Neural-network predictions for possibly hypothetical materials:

[ML-r²SCAN+rVV10] Y8AlV3Te19As3 in P-3: plasma energy = 1.4 eV
[ML-r2SCAN] GaMoZn6 in P4/mmm: plasma energy = 4.1 eV
[ML-r2SCAN] La3Ti3Al10Ge in Cmc21: plasma energy = 2.0 eV
[ML-r2SCAN] PdAu2 in C2/m: plasma energy = 6.4 eV
[ML-r2SCAN] La5Pt2Sb in I4/mcm: plasma energy = 2.0 eV
[ML-r²SCAN+U] BaLaTi2O5 in Pmmm: plasma energy = 2.0 eV
[ML-r²SCAN+rVV10] Y6GeSi2S3 in C2/m: plasma energy = 2.3 eV
[ML-r2SCAN] V8Ga2Ni3Ru7 in P-4: plasma energy = 2.2 eV
[ML-r2SCAN] Y2PdAgGa4 in Amm2: plasma energy = 3.3 eV
[ML-r2SCAN] Zr3PdPt2SnAl2 in Amm2: plasma energy = 2.8 eV
[ML-r²SCAN+rVV10] La5ZnTe4 in I4/m: plasma energy = 2.1 eV
[ML-r2SCAN] Ca3ZnInGa in Fmmm: plasma energy = 5.3 eV
[ML-r2SCAN] Zr4AuGeC2 in P-6m2: plasma energy = 3.5 eV
[ML-r2SCAN] Zr2Ta2C3 in R-3m: plasma energy = 4.0 eV
[ML-r2SCAN] Hf4Mn2Al3InIr4F2 in Pmm2: plasma energy = 2.0 eV
[ML-r2SCAN] Zr4PtPd3 in P4/mmm: plasma energy = 5.2 eV
[ML-r2SCAN] HfPdIn in Pnma: plasma energy = 3.2 eV
[ML-r²SCAN+rVV10] CaYRh2Ge2 in P4mm: plasma energy = 3.3 eV
[ML-r²SCAN, from the Fermi surface] Zr2Sc3In2Pt in Pm: average plasma frequency = 2.4 eV
[ML-r2SCAN] Ca4Ti3Fe3Rh8 in C2/m: plasma energy = 2.5 eV
[ML-r2SCAN] Y2Ni2Au in P4/mbm: plasma energy = 4.0 eV
[ML-r²SCAN+rVV10] Sc3Ir2Sb3 in P3m1: plasma energy = 2.6 eV
[ML-r2SCAN] Mg7In4Ag4Sn4Rh2 in R3m: plasma energy = 5.6 eV
[ML-r2SCAN] Ca3IrCo2Sb3 in P-62m: plasma energy = 2.0 eV
[ML-r2SCAN] Ca4Nb5AlCuSn3 in Fdd2: plasma energy = 2.0 eV
[ML-r²SCAN+rVV10] Ra8Co2O in P-4m2: plasma energy = 1.3 eV
[ML-r2SCAN] Mg2HfIn4 in Cmmm: plasma energy = 4.8 eV
[ML-r2SCAN] Y4IrRh3 in P4/mmm: plasma energy = 4.1 eV
[ML-r2SCAN] Ni3Pd2Ge in P-3m1: plasma energy = 4.5 eV
[ML-r2SCAN] Co4Pt4Ga in I4/mmm: plasma energy = 5.3 eV
[ML-r2SCAN] LuPdSi in Immm: plasma energy = 3.9 eV
[ML-r2SCAN] Ta5Ru in C2/m: plasma energy = 5.8 eV